Estimated by a model fitted to DFT

| Compound | Symmetry | Case | Method | Result |
|---|---|---|---|---|
| ZnS | F-43m | +3 state of Al atom at an interstitial site, zinc-blende | ML-r2SCAN | hopping barrier for long-range diffusion 1.53 eV |
| HfO2 | Pca21 | 0 state of W atom at an interstitial site, polar orthorhombic | ML-r2SCAN | long-range migration barrier 2.31 eV |